Q: What does ML-r2SCAN give for the (10-14) surface of KNb3O6(SeO3)2 [R32] (from the bulk band edges)?
A: The ionisation energy is 7.55 eV.

Q: What does ML-r2SCAN give for Sr and Rh on each other's sites in Sr<sub>4</sub>AgSb<sub>7</sub>Rh<sub>4</sub> [Cmcm, no. 63] (charge: 0)?
A: The E<sub>f</sub> (close antisite pair) is 2.91 eV.

Q: What does ML-HSE06 give for InV<sub>4</sub>Te<sub>8</sub> [F-43m, no. 216]?
A: The predicted electronic band gap is 0.21 eV.

Q: What does ML-r2SCAN give for Au and Zn on each other's sites in La<sub>6</sub>Au<sub>13</sub>Zn<sub>4</sub> [Im-3m, no. 229] (charge: 0)?
A: The E<sub>f</sub> (close antisite pair) is 0.32 eV.

Task: estimate the ML-r²SCAN+rVV10 result for a-Ga-Te-Si-Sn (17 at.% Te, 16 at.% Si and 3 at.% Sn, balance Ga) (remark: a learned potential made the glass).
Answer: formation energy 0.07 eV/atom

Task: estimate the ML-r2SCAN result for largely disordered CaOs/Al<sub>2</sub>O<sub>3</sub> (remark: a learned potential made the glass).
Answer: unrelaxed work of separation 3.57 J m-2

Task: estimate the ML-r2SCAN result for a-N-P-Co (18 at.% P and 10 at.% Co, balance N) (remark: a learned potential made the glass).
Answer: mass density ρ<sub>m</sub> 3.59 g/cm3

Task: estimate the ML-r2SCAN result for ScMnGa<sub>2</sub> (210) [P4/mmm, no. 123].
Answer: surface energy per unit area 1.36 J m-2